* Cu3SeO2 in C2/m: ML-r2SCAN dielectric loss factor ε″ at 633 nm wavelength 7.2
* RuHF in #166: ML-r2SCAN+rVV10 dielectric loss factor ε″ at 633 nm wavelength 10.7
* CsLaMg3Zn3Te8 in #11: ML-r2SCAN+rVV10 and r2SCAN wavenumber of the highest-lying longitudinal polar phonon 293 cm-1
* MnNb3Ge6 in #182: ML-r2SCAN B/G ratio 1.39
* La2MgO4 in #57: ML-r2SCAN centre of the most intense infrared absorption band 221 cm-1
* Im-3m Ta(100)/I-42d AgGaS2(110) stack: ML-r2SCAN+rVV10 dipole potential step across the interface -0.92 eV
* Hf3ZnAl3 in #2: ML-r2SCAN interband ε2 at 1.5 eV 21.9
* Sc6Ga3Co8Sn3Pt2 in #65: ML-r2SCAN LSPR quality factor −ε′/ε″ (λ = 633 nm) 0.01